Machine-learning estimates for possibly hypothetical materials:

Calculations on an AsGaS2Se2(100) slab (space group C2, No. 5) with ML-r2SCAN+rVV10 yield an ionization energy of 6.0 eV.
Calculations on SrInN (space group Cmcm) with ML-HSE06 yield a predicted band gap of 0.0 eV.
With ML-r²SCAN, we obtain for Ca3BN3 (space group P4/mmm) a mean linear thermal expansion at 300 K of 12 ppm/K.
Calculations on Mn on Mo's site in HfMoO5 (space group P21/c) with ML-HSE06 (remark: further charges may be stable) yield a transition level above valence band (+1/0) of 0.8 eV.
With ML-r2SCAN+rVV10 with HSE06 band edges, we obtain for the CoSn2(101) (I4/mcm)/ScAlO3(100) (Pnma) interface (remark: this method failed a lab check) an electron barrier of 2.5 eV.
Calculations on the point defect Ti_Ta in Cs4NbO12Ta3 (space group R3, No. 146) with ML-HSE06 (remark: further charges may be stable) yield a transition level above valence band (0/-1) of 1.1 eV.
Calculations on BaTiO3(100) (P4mm) grown on SrMoO4(101) (I41/a) with ML-r2SCAN+rVV10 with HSE06 band edges yield a valence offset (film less substrate) of 1.3 eV.
With ML-r2SCAN+rVV10, we obtain for W17B36C35H12 glass (at.%, 2.162 g/cc) (remark: a learned potential made the glass) a formation energy of 0.2 eV/atom.